Approximate values: calculated results with some random noise added.

Note on migration of the Zr_In–V_In pair in InP (F-43m, no. 216, zinc-blende, -2 charge state): migration barrier (in all three dimensions) with approximate DFT-r2SCAN is about 1.68 eV.
The approximate DFT-HSE06 prediction for the migration barrier (in all three dimensions) of In diffusing interstitially in Si (Fd-3m, no. 227, diamond-cubic, +1 charge state) is about 1.5 eV.
Method: approximate DFT-r2SCAN; property: migration barrier (in all three dimensions); structure: Cl migration by the interstitial mechanism in CaF2 (Fm-3m, fluorite-type, charge +1); value: 0.70 eV.
The approximate DFT-r2SCAN value of the migration barrier (within the (0 0 1) plane) for Hf migration by the interstitial mechanism in GaN (P63mc, wurtzite, charge +4) (remark: In r2SCAN a form with the displaced host atom further from the guest, or the host further rearranged, lies up to 0.2 eV below the lowest compact form) is about 2.21 eV.
The entry for Hf diffusing interstitially in Ge (Fd-3m, no. 227, diamond-cubic, +2 charge state, unpaired electrons: 2) records the approximate DFT-r2SCAN migration barrier (in all three dimensions) as 1.28 eV.
Approximate DFT-HSE06 | Zr diffusing interstitially in HfSiO4 (I4_1/amd, no. 141, zircon-type, +2 charge state) | migration barrier (along [0 0 1]) | 0.02 eV
The approximate DFT-r2SCAN data give the migration barrier (within the (0 0 1) plane) for migration of the Si_Al–V_Al pair in Al2O3 (R-3c, no. 167, corundum, -2 charge state) as 2.08 eV.
What does approximate DFT-HSE06 give for the migration barrier (along [0 0 1]) of Be migration by the interstitial mechanism in Si2N2O (Cmc21, orthorhombic, charge +2)? about 1.40 eV.
